Q: What does ML-r²SCAN give for a-SiO2-Al2O3-Y2O3 (molar ratio 66.7:28:5.3) (remark: a learned potential made the glass)?
A: The formation energy is -3.06 eV/atom.

Task: estimate the ML-r2SCAN with HSE06 band edges result for substitutional nitrogen on the sulfur site (NS) in ZnCdS2 [Pmc21, No. 26] (remark: further charges may be stable).
Answer: transition level above valence band (0/-1) 0.62 eV